compound; space group; method; result
Ge2SiS4; P2_1/c; ML-r²SCAN+rVV10; elastic tensor component C12 8 GPa
Ni2Hf3; P4/mbm; ML-DFT-r2SCAN; real dielectric function ε_1(633 nm) -6.6